Surrogate-model predictions

crystal	theory	remark	result
WSi$_2$(110) on Ca$_2$AsI(0001)	ML-r2SCAN+rVV10	this method failed a lab check: work of separation	work of separation per unit area 0.59 J/m2
Pm-3m TiRu(111) on P63/mmc Ta2GaC(0001)	ML-r2SCAN+rVV10	-	work of separation per unit area 5.07 J/m2
Rh$_2$P(110) on trigonal Si$_3$N$_4$(10$\bar{1}$0)	ML-r2SCAN+rVV10	this method failed a lab check: work of separation	work of separation per unit area 2.04 J/m2
V$_6$Si$_5$(011) on PdGe(011)	ML-r2SCAN+rVV10	-	work of separation per unit area 2.43 J/m2
Er$_2$O$_2$Se(0001) on ZnO(0001)B	ML-r2SCAN+rVV10	-	work of separation per unit area 1.61 J/m2
BaMoO$_3$(100) on CoSi(100)	ML-r2SCAN+rVV10	-	work of separation per unit area 1.92 J/m2
SmRh(111) on Rh(111)	ML-r2SCAN+rVV10	-	work of separation per unit area 3.84 J/m2
ZrS(001) on GeAsSe(001)	ML-r2SCAN+rVV10	this method failed a lab check: work of separation	work of separation per unit area 0.71 J/m2
Ti(0001) on B-ended MoB2(0001) (rhombohedral MoB2 structure)	ML-r2SCAN+rVV10	this method has passed no lab check, and failed one on pairs that react	interface separation energy 7.57 J/m2
NbSi$_2$(10$\bar{1}$0) on CdTe(110)	ML-r2SCAN+rVV10	this method failed a lab check: work of separation	work of separation per unit area 1.37 J/m2
TiAl(101)–ZrSi(111) interface	ML-r2SCAN+rVV10	this method has passed no lab check, and failed one on pairs that react	interface separation energy 2.78 J/m2
Pm-3m CoGa(110) on I4/m Ta4N5(100)	ML-r2SCAN+rVV10	-	work of separation per unit area 2.37 J/m2